Surrogate-model predictions

ML-r²SCAN+rVV10 gives a film of A15 Cr3Si (100) on hexagonal Ti2AlC (0001) a work of separation W_sep of 4.8 J/m2. ML-r²SCAN+rVV10 gives P6/mmm LaZn5(0001) on Cmcm BaPd(010) a work of separation W_sep of 1.59 J/m2. ML-r²SCAN+rVV10 predicts that a film of tetragonal YB4 (001) on bcc Mo (100) has a work of separation W_sep of 5.39 J/m2. ML-r²SCAN+rVV10 predicts that Cmcm TiSi2(001) on I4/mcm TlInTe2(110) (remark: this method failed a lab check: work of separation) has a work of separation W_sep of 0.98 J/m2.